At the ML-r2SCAN+rVV10 level, amorphous Ni68B32 at 3.042 g/cm³ (remark: a learned potential made the glass) shows an E-modulus of 310 GPa.
At the ML-r2SCAN+rVV10 level, melt-quenched amorphous Si:H (41 at.% H, density 2.072 g/cm³) (remark: a learned potential made the glass) shows an E-modulus of 75 GPa.
At the ML-r2SCAN level, a-Fe–Co–B (55 at.% Fe, 6 at.% Co and 39 at.% B) (remark: a learned potential made the glass; the modulus is about 15% above a fully relaxed glass's) shows an E-modulus of 226 GPa.
At the ML-r2SCAN+rVV10 level, amorphous Nb56Bi38W4C2 oxide (remark: a learned potential made the glass) shows an E-modulus of 57 GPa.
According to ML-r2SCAN+rVV10, amorphous Sn38Sb31Ta31 oxide (remark: a learned potential made the glass) has an E-modulus of 101 GPa.
According to ML-r2SCAN+rVV10, melt-quenched amorphous Si-Al-O-N (cation ratio Si:Al = 88:12, N/(N+O) = 0.3) (remark: a learned potential made the glass) has an E-modulus of 124 GPa.
According to ML-r2SCAN+rVV10, amorphous Ba49As40La11 oxynitride with 38% N (remark: a learned potential made the glass) has an E-modulus of 46.6 GPa.
According to ML-r2SCAN+rVV10, melt-quenched amorphous InSnGeOx (In:Sn:Ge = 82:11:7) (remark: a learned potential made the glass) has an E-modulus of 108 GPa.
According to ML-r2SCAN, a-Ni–Cu–P (61 at.% Ni, 26 at.% Cu and 13 at.% P) (remark: a learned potential made the glass; the modulus is about 15% above a fully relaxed glass's) has an E-modulus of 106 GPa.
At the ML-r2SCAN+rVV10 level, melt-quenched amorphous YSrOx (Y:Sr = 81:19) (remark: a learned potential made the glass) shows an E-modulus of 94 GPa.
According to ML-r2SCAN+rVV10, amorphous Ge45Te42Se13 (remark: a learned potential made the glass) has an E-modulus of 26.8 GPa.
According to ML-r2SCAN+rVV10, melt-quenched amorphous Si-Ca-O-N (cation ratio Si:Ca = 58:42, N/(N+O) = 0.21) (remark: a learned potential made the glass) has an E-modulus of 89 GPa.
At the ML-r2SCAN+rVV10 level, melt-quenched amorphous HfSrZrOx (Hf:Sr:Zr = 63:20:17) (remark: a learned potential made the glass) shows an E-modulus of 119 GPa.
According to ML-r2SCAN+rVV10, melt-quenched amorphous AlTiHfOx (Al:Ti:Hf = 56:28:16) (remark: a learned potential made the glass) has an E-modulus of 149 GPa.
According to ML-r2SCAN+rVV10, melt-quenched amorphous silicon zirconium oxide (Zr/(Si+Zr) = 0.28) (remark: a learned potential made the glass) has an E-modulus of 69 GPa.
At the ML-r2SCAN+rVV10 level, melt-quenched amorphous NbBOx (Nb:B = 65:35) (remark: a learned potential made the glass) shows an E-modulus of 58 GPa.
At the ML-r2SCAN level, a-Co–Ni–Bi (68 at.% Co, 21 at.% Ni and 11 at.% Bi) (remark: a learned potential made the glass; the modulus is about 15% above a fully relaxed glass's) shows an E-modulus of 110 GPa.
At the ML-r2SCAN+rVV10 level, melt-quenched amorphous Hf-Nb-O-N (cation ratio Hf:Nb = 78:22, N/(N+O) = 0.39) (remark: a learned potential made the glass) shows an E-modulus of 158 GPa.
At the ML-r2SCAN+rVV10 level, melt-quenched amorphous Nb-Y-O-N (cation ratio Nb:Y = 69:31, N/(N+O) = 0.5) (remark: a learned potential made the glass) shows an E-modulus of 124 GPa.
At the ML-r2SCAN+rVV10 level, amorphous Si63Al25Ta12 oxynitride with 14% N (remark: a learned potential made the glass) shows an E-modulus of 96 GPa.
According to ML-r2SCAN+rVV10, melt-quenched amorphous BSiAlLaOx (B:Si:Al:La = 56:23:15:6) (remark: a learned potential made the glass) has an E-modulus of 46.0 GPa.
At the ML-r2SCAN+rVV10 level, amorphous Ta55Y45 oxide (remark: a learned potential made the glass) shows an E-modulus of 104 GPa.
According to ML-r2SCAN+rVV10, melt-quenched amorphous WAlZnOx (W:Al:Zn = 42:35:23) (remark: a learned potential made the glass) has an E-modulus of 61 GPa.
According to ML-r2SCAN+rVV10, melt-quenched amorphous Si-Al-O-N (cation ratio Si:Al = 64:36, N/(N+O) = 0.45) (remark: a learned potential made the glass) has an E-modulus of 169 GPa.